Machine-learning estimates, not calculations

Compound	Functional	Remark	Work of separation [J m-2]
PtSn(10-11)/BaNb4O6(001) stack	surrogate r2SCAN+rVV10	-	1.38
LaSn3(111)/Li2S(111) stack	surrogate r2SCAN+rVV10	this method failed a lab check: work of separation	0.51
Bi2Ir2O7(111)/TiTc(111) stack	surrogate r2SCAN+rVV10	-	3.98
SrNb4O6(001)/TaN(11-20) (P-62m) stack	surrogate r2SCAN+rVV10	-	1.92
NbFeSb(110)/Ge3N4(10-10) stack	surrogate r2SCAN+rVV10	-	2.86
CuSe2(010)/CdCl2(0001) stack	surrogate r2SCAN+rVV10	this method failed a lab check: work of separation	0.19
Pmmn CrSBr(001) on I4/mmm Bi2O2Se(103)	surrogate r2SCAN+rVV10	-	0.24
Ru(10-10)/YZn(111) stack	surrogate r2SCAN+rVV10	-	3.82
Pd5B2(100)/KH(110) stack	surrogate r2SCAN+rVV10	this method failed a lab check: work of separation	1.44
Mo(111)/YPd3(111) stack	surrogate r2SCAN+rVV10	-	3.29
BaAg5(10-10)/Sr3P4(110) stack	surrogate r2SCAN+rVV10	this method failed a lab check: work of separation	1.07
Ru(0001)/Sb2S3(100) stack	surrogate r2SCAN+rVV10	this method failed a lab check: work of separation	2.16
Nb(100)/NdGa2(10-12) stack	surrogate r2SCAN+rVV10	-	3.01
VIr3(111)/Ta2C(01-11) stack	surrogate r2SCAN+rVV10	-	4.7
TiGa3(001)/Cu2ZnSnS4(100) stack	surrogate r2SCAN+rVV10	this method failed a lab check: work of separation	1.94
Cd(0001) bonded to MgO(110)	surrogate r2SCAN+rVV10	this method failed a lab check: a work of adhesion's change between two substrates	0.99